## Pb(001) on top of Sn-ended SrSnO3(010)
ML-r2SCAN+rVV10 results
remark: this method failed a lab check
separation work: 0.8 J/m²

## TiN(001) on SnO2(110) (rutile structure)
ML-r2SCAN+rVV10 results
remark: this method failed a lab check
separation work: 1.7 J/m²

## Hf(0001) on top of N-ended Ta2N(−12−11)
ML-r2SCAN+rVV10 results
remark: this method failed a lab check
separation work: 4.4 J/m²

## RuAl(110) on top of LiYF4(112)
ML-r2SCAN+rVV10 results
remark: this method failed a lab check
separation work: 0.5 J/m²

## Pt3Sn(111) on top of C49-type TiSi2(111)
ML-r2SCAN+rVV10 results
remark: this method failed a lab check
separation work: 3.1 J/m²

## Nb(110) on top of RuB2(110)
ML-r2SCAN+rVV10 results
remark: this method failed a lab check
separation work: 4.9 J/m²

## Rh(111) on C(0001) (graphite structure)
ML-r2SCAN+rVV10 results
remark: this method failed a lab check
separation work: 0.6 J/m²

## Ir(001) on top of NaCl(001)
ML-r2SCAN+rVV10 results
remark: this method failed a lab check
separation work: 0.6 J/m²

## Zn(0001) on top of MoO2(−101)
ML-r2SCAN+rVV10 results
remark: this method failed a lab check
separation work: 0.6 J/m²

## La(111) on top of rutile-type TiO2(101)
ML-r2SCAN+rVV10 results
remark: this method failed a lab check
separation work: 2.5 J/m²

## Mo(110) on top of Ti-ended Ti3SiC2(0001)
ML-r2SCAN+rVV10 results
remark: this method failed a lab check
separation work: 5.0 J/m²

## Na(110) on top of TiAl-ended Ti3AlC(001)
ML-r2SCAN+rVV10 results
remark: this method failed a lab check
separation work: 1.0 J/m²

## Cd(0001) on top of NbSi2(11−21)
ML-r2SCAN+rVV10 results
remark: this method failed a lab check
separation work: 1.6 J/m²

## Zn(0001) on top of Ta-ended Ta2B(001)
ML-r2SCAN+rVV10 results
remark: this method failed a lab check
separation work: 3.4 J/m²

## Sc(0001) on top of ZrO2-ended BaZrO3(001)
ML-r2SCAN+rVV10 results
remark: this method failed a lab check
separation work: 1.9 J/m²

## Tl(0001) on ZrSi2(001) (C49 structure)
ML-r2SCAN+rVV10 results
remark: this method failed a lab check
separation work: 1.2 J/m²